ML-r²SCAN+U predicts that chromium tungsten oxide (CrWO6) (P42/mmc, #131) has an E of 127 GPa. ML-r²SCAN+rVV10 gives Sn3AgLaBaTe6 (C222, #21) an E of 49.7 GPa. ML-DFT-r2SCAN predicts that CsLuHgTe3 (Cmcm) has an E of 32.3 GPa. ML-DFT-r2SCAN gives Y4Ni2GaGe4 (C2/m) an E of 153 GPa. ML-DFT-r2SCAN predicts that Ca4GeN (P4/mmm) has an E of 87 GPa. ML-DFT-r2SCAN predicts that Bi2MgDy2Cs4P10 (P-1, #2) has an E of 35.5 GPa. ML-DFT-r2SCAN gives hafnium vanadium antimonide (Hf3VSb5) (P63/mcm, #193) an E of 122 GPa. ML-DFT-r2SCAN gives plutonium ruthenium phosphide (PuRuP2) (Pnma, #62) an E of 203 GPa. ML-DFT-r2SCAN predicts that lithium lutetium germanide (Li2Lu3Ge5) (Cmcm, #63) has an E of 117 GPa. ML-DFT-r2SCAN gives Y2NiRu (P4/mmm) an E of 125 GPa. ML-DFT-r2SCAN gives intermetallic RuSr2Au4 (P-1, #2) an E of 70 GPa. ML-DFT-r2SCAN gives Rh11PtAlTaLa12 (Pmmm, #47) an E of 53 GPa. ML-DFT-r2SCAN gives Ta5VO15 (Cc) an E of 173 GPa. ML-DFT-r2SCAN gives scandium copper germanide (ScCuGe) (Immm, #71) an E of 174 GPa. ML-DFT-r2SCAN predicts that intermetallic La2PdPt3In2 (P3m1, #156) has an E of 92 GPa. ML-r²SCAN+U+rVV10 predicts that Ga13Ag13O14 (Pm) has an E of 75 GPa.